According to ML-r2SCAN+rVV10, a-MgZrOx (Mg:Zr = 51:49) (remark: a learned potential made the glass) has a formation energy of -3.34 eV per atom.

At the ML-r2SCAN+rVV10 level, a-Hf-Si-O-N (cation ratio Hf:Si = 51:49, N/(N+O) = 0.1) (remark: a learned potential made the glass) shows a formation energy of -3.10 eV per atom.

At the ML-r2SCAN+rVV10 level, a-Zn–As–Se (18 at.% Zn, 27 at.% As and 55 at.% Se) (remark: a learned potential made the glass) shows a formation energy of -0.23 eV per atom.

According to ML-r2SCAN+rVV10, amorphous H22N31B30Si17 at 2.492 g/cm³ (remark: a learned potential made the glass) has a formation energy of -0.49 eV per atom.